Estimates from a network trained on simulations for known or invented materials.

Calculations on TaIr3 on In2AsP(110) with ML-r²SCAN with HSE06 band edges (remark: this method failed a lab check) yield a φ$_{Bn}$ of -0.1 eV.

Calculations on triclinic LiGaSiS$_{4}$ [P1] with ML-r²SCAN yield a shear modulus of elasticity of 20 GPa.

With ML-r²SCAN, we obtain for trigonal Li$_{6}$YPb$_{2}$ [P$\bar{3}$m1] a formation energy of -0.4 eV/atom.

Calculations on melt-quenched amorphous Si$_{0.83}$Al$_{0.1}$Mg$_{0.07}$O$_{1.88}$ with ML-r²SCAN+rVV10 (remark: a learned potential made the glass) yield a per-atom formation energy of -3.0 eV/atom.

With ML-r²SCAN, we obtain for the (100) surface of monoclinic Ba$_{3}$In$_{3}$N$_{5}$ [C2/c] (from the bulk band edges) an ionisation energy of 2.6 eV.

With ML-r²SCAN, we obtain for a Pd$_{3}$B/c-BN(001) Schottky contact a specific interfacial energy of 4.3 J m⁻².

With ML-r²SCAN+rVV10 with HSE06 band edges, we obtain for P42/mnm SnO2(100) on P42/nmc Mg3P2(100) a valence-band offset (SnO$_{2}$ minus Mg$_{3}$P$_{2}$) of -2.6 eV.

Calculations on the (210) surface of orthorhombic TlHfO(TaO$_{4}$) [Pna2$_{1}$] with ML-r²SCAN yield an ionisation energy of 6.3 eV.

Calculations on the interface of AlSb with In$_{0.375}$Al$_{0.625}$As$_{0.8125}$P$_{0.1875}$, (110) orientation, at the in-plane lattice constant of InP with ML-HSE06+SOC (remark: this method failed a lab check) yield a conduction-band offset (In$_{0.375}$Al$_{0.625}$As$_{0.8125}$P$_{0.1875}$ minus AlSb) of -0.1 eV.

With ML-r²SCAN+rVV10, we obtain for melt-quenched amorphous silicon-nitrogen-hydrogen (81 at.% Si, 6 at.% N and 13 at.% H, ρ = 1.981 g/cm³) (remark: a learned potential made the glass) a per-atom formation energy of 0.2 eV/atom.

Calculations on the hydrogen interstitial (H$_\text{i}$) in orthorhombic LaMg$_{2}$VN$_{4}$ [Pmn2$_{1}$] with ML-r²SCAN with HSE06 band edges (remark: further charges may be stable) yield an E(+1/0) - E$_{VBM}$ of 2.4 eV.

With ML-r²SCAN, we obtain for the (001) surface of Ba2GeO4 [I4/mmm] an ionisation energy of 3.2 eV.

With ML-r²SCAN, we obtain for orthorhombic Mo$_{2}$Ir$_{2}$PtC$_{5}$ [Imm2] a free-carrier plasma frequency of 3.6 eV.

Calculations on the (210) surface of cubic Al$_{3}$InCu$_{5}$W$_{6}$ [F$\bar{4}$3m] with ML-r²SCAN yield a work function φ of 4.5 eV.

Calculations on a Ga(010) coating on fluorite-structured ThO$_{2}$(110) with ML-r²SCAN+rVV10 with HSE06 band edges yield a φ$_{Bn}$ of 2.7 eV.

With ML-r²SCAN, we obtain for orthorhombic Mg$_{2}$Zn$_{5}$AlOF$_{15}$ [Pmm2] (remark: without LO-TO splitting) an ω$_{max}$(Γ) of 657 cm⁻¹.

Calculations on a dilute Ti solute in Zr [P63/mmc] with ML-r²SCAN yield a heat of solution with respect to the pure elemental solute of 0.3 eV.

With ML-HSE, we obtain for a substitutional iridium impurity at the arsenic site (Ir$_\text{As}$) in orthorhombic As$_{2}$O$_{5}$ (remark: further charges may be stable) an E(+1/0) - E$_{VBM}$ of 1.1 eV.

Calculations on monoclinic Ca$_{4}$Y$_{2}$Mn$_{3}$Al$_{9}$ [C2/m] with ML-r²SCAN yield a bulk modulus B$_{0}$ of 62 GPa.

With ML-r²SCAN+rVV10 with HSE06 band edges, we obtain for Pd(111) on Si3N4(10−10) (β-silicon nitride structure) a φ$_{Bn}$ of 4.0 eV.

With ML-r²SCAN, we obtain for the (010) surface of orthorhombic Nb$_{2}$W$_{3}$Mo [Cmmm] a surface energy γ of 3.1 J m⁻².

Calculations on MoN on AlGaAs2(001) with ML-r²SCAN with HSE06 band edges (remark: this method failed a lab check) yield a φ$_{Bn}$ of 1.0 eV.

Calculations on amorphous As46Ti43La11 oxide with ML-r²SCAN (remark: a learned potential made the glass) yield a ΔE$_{form}$ of -2.5 eV/atom.

With ML-HSE, we obtain for Hf1 N2 O9 Pb1 Si8 [#148] an electronic part of the relative permittivity (ε$_{el}$) of 3.9.